ML estimates for real and hypothetical materials

Within ML-r²SCAN with HSE06 band edges, Vac_H in AlNaK₂H₆ [R3̄m] (remark: further charges may be stable) is found to have a transition level above valence band (+1/0) of 2.5 eV. Si_Al in Al₂Ca₂O₅ [Ima2] was studied in ML-hybrid DFT (HSE06) (remark: further charges may be stable), where its transition level above valence band (+1/0) equals 4.9 eV. Within ML-hybrid DFT (HSE06), Al_Ga in Ga₂InN₃ [Cmc2₁] (remark: further charges may be stable) is found to have a transition level above valence band (+1/0) of 0.0 eV. Er_Mg in MgEr₂S₄ [Fd3̄m] was studied in ML-r²SCAN+rVV10 with HSE06 band edges (remark: further charges may be stable; 4f levels left out), where its transition level above valence band (+1/0) equals 2.7 eV. Vac_N in CoK₂N [I4/mcm] was studied in ML-hybrid DFT (HSE06) (remark: further charges may be stable), where its transition level above valence band (+1/0) equals 1.0 eV. Within ML-r²SCAN+rVV10 with HSE06 band edges, Sb_Sn in SnS₂ [P3̄m1] (remark: further charges may be stable) is found to have a transition level above valence band (+1/0) of 1.5 eV. Within ML-DD-RSH-CAM, Li_Be in BeLiAs [P2₁/c] (remark: further charges may be stable) is found to have a transition level above valence band (+1/0) of 0.0 eV. Within ML-hybrid DFT (HSE06), S vacancy in La2O2S [P63/mmc] (remark: further charges may be stable) is found to have a transition level above valence band (+1/0) of 3.2 eV. Within ML-r²SCAN with HSE06 band edges, Hgᵢ in Zn₇Hg₅S₁₂ [I4̄] (remark: further charges may be stable) is found to have a transition level above valence band (+1/0) of 1.7 eV. Cl_O in C₂H₅NaO₆P₂Zn [P2₁/c] was studied in ML-hybrid DFT (HSE06) (remark: further charges may be stable), where its transition level above valence band (+1/0) equals 4.1 eV. Within ML-r²SCAN with HSE06 band edges, La_Ba in ZrBa₂O₄ [I4/mmm] (remark: further charges may be stable) is found to have a transition level above valence band (+1/0) of 4.6 eV. Hᵢ in V₂MgO₆ [Pbcn] was studied in ML-DD-RSH-CAM (remark: further charges may be stable), where its transition level above valence band (+1/0) equals 2.2 eV. Beᵢ in BeZnPN₃ [Pna2₁] was studied in ML-hybrid DFT (HSE06) (remark: further charges may be stable), where its transition level above valence band (+1/0) equals 3.9 eV. Within ML-r²SCAN with HSE06 band edges, interstitial Mo in MoSeO4 [P-4m2] (remark: further charges may be stable) is found to have a transition level above valence band (+1/0) of 1.7 eV. Within ML-DD-RSH-CAM, In_Cd in GaCd₂AgSe₄ [I4̄2m] (remark: further charges may be stable) is found to have a transition level above valence band (+1/0) of 1.9 eV. Sᵢ in ZnS [P6₃mc] was studied in ML-hybrid DFT (HSE06) (remark: further charges may be stable), where its transition level above valence band (+1/0) equals 0.6 eV.